Estimated by a model fitted to DFT

When the B_Al-W_Al associate in AlN is calculated with estimated HSE06 (remark: shallow levels aren't counted), the transition level above valence band (0/-1) is 4.78 eV.
We ran ML-HSE06 on the Y_Al-Zn_Al associate in rhombohedral perovskite LaAlO3 (remark: shallow levels aren't counted) and found that its transition level above valence band (+1/0) is 0.55 eV.
We ran surrogate HSE06 on the S_C-Sb_C associate in cubic diamond (C) (remark: shallow levels aren't counted) and found that its transition level above valence band (0/-1) is 4.65 eV.
When the S_O-Ti_Al associate in α-Al2O3 is calculated with ML-estimated HSE06 (remark: shallow levels aren't counted), the transition level above valence band (+3/+1) is 1.17 eV.
When Cu on Hf's site next to Y on Hf's site in HfZrO4 in Pc (an ordered alloy) is calculated with ML-predicted HSE06 (remark: shallow levels aren't counted), the transition level above valence band (0/-1) is 0.91 eV.
When the V_Hf-V_Hf associate in monoclinic HfO2 in #14 is calculated with surrogate HSE06 (remark: shallow levels aren't counted), the transition level above valence band (-2/-3) is 2.19 eV.
When Cd on Si's site next to interstitial Be in alpha-quartz SiO2 in P3221 is calculated with estimated HSE06 (remark: shallow levels aren't counted), the transition level above valence band (+1/0) is 2.53 eV.
We ran ML-HSE06 on the Ti_Zn-V_S associate in zinc-blende ZnS (remark: shallow levels aren't counted) and found that its transition level above valence band (+2/+1) is 1.25 eV.
When the N_O-Cu_i associate in bixbyite In2O3 in #206 is calculated with estimated HSE06 (remark: shallow levels aren't counted), the transition level above valence band (+6/+4) is 0.42 eV.
When Ag on Sc's site next to interstitial Ni in cubic Sc2O3 in Ia-3 is calculated with estimated HSE06 (remark: shallow levels aren't counted), the transition level above valence band (-1/-2) is 4.08 eV.
We ran surrogate HSE06 on Si on C's site next to interstitial Cl in 4H-SiC in P63mc (remark: shallow levels aren't counted) and found that its transition level above valence band (+1/-1) is 2.6 eV.
We ran ML-predicted HSE06 on the Ag_Zn-Sr_Zn associate in ZnO (remark: shallow levels aren't counted) and found that its transition level above valence band (0/-1) is 1.2 eV.
When the Ni_Ga-Sc_Ga associate in GaN is calculated with ML-predicted HSE06 (remark: shallow levels aren't counted), the transition level above valence band (+1/0) is 0.17 eV.
We ran ML-estimated HSE06 on Ga on Si's site next to Ta on Si's site in HfSiO4 in I41/amd (remark: shallow levels aren't counted) and found that its transition level above valence band (+2/+1) is 0.03 eV.
We ran ML-predicted HSE06 on the In_W-V_W associate in 2H-WSe2 (remark: shallow levels aren't counted) and found that its transition level above valence band (0/-1) is 0.43 eV.
When the S_O-Sc_Ga associate in β-Ga2O3 in #12 is calculated with surrogate HSE06 (remark: shallow levels aren't counted), the transition level above valence band (+5/+4) is 0.51 eV.
When the Ga_Y-P_O associate in cubic Y2O3 in #206 is calculated with surrogate HSE06 (remark: shallow levels aren't counted), the transition level above valence band (+5/+3) is 1.78 eV.
We ran estimated HSE06 on the As_Ca-O_F associate in cubic CaF2 in #225 (remark: shallow levels aren't counted) and found that its transition level above valence band (+1/0) is 3.3 eV.
We ran ML-predicted HSE06 on interstitial oxygen paired with a vanadium interstitial defect in monoclinic ZrO2 (remark: shallow levels aren't counted) and found that its transition level above valence band (-2/-3) is 5.14 eV.
We ran estimated HSE06 on the Sb_Al-Zn_Al associate in AlAs (remark: shallow levels aren't counted) and found that its transition level above valence band (+1/0) is 1.36 eV.
We ran ML-estimated HSE06 on the Ca_Zr-Zr_Si associate in zircon (ZrSiO4) (remark: shallow levels aren't counted) and found that its transition level above valence band (0/-1) is 1.09 eV.